Learned estimates of DFT results for materials that may not exist

ML-r2SCAN meta-GGA predicts that a-SiO₂/(Ti,La)O_x/a-HfO₂ (Ti:La = 75:25 in the interlayer) (remark: a learned potential made the glass; this method failed a lab check; the HfO2 is largely crystalline) has a V_th shift of -0.219 V. ML-r2SCAN meta-GGA gives the amorphous SiO₂/HfO₂ interface with 10.9×10¹⁴ cerium atoms per cm² added as an oxide layer (remark: a learned potential made the glass; this method failed a lab check; the HfO2 is largely crystalline) a V_th shift of -0.486 V. ML-r2SCAN meta-GGA predicts that a-SiO₂/(Dy,Ta)O_x/a-HfO₂ (Dy:Ta = 50:50 in the interlayer) (remark: a learned potential made the glass; this method failed a lab check; the HfO2 is largely crystalline) has a V_th shift of -0.175 V. ML-r2SCAN meta-GGA gives amorphous SiO2/HfO2 with an oxide layer of 50% Ag and 50% Zr (remark: a learned potential made the glass; this method failed a lab check; the HfO2 is largely crystalline) a V_th shift of -0.677 V.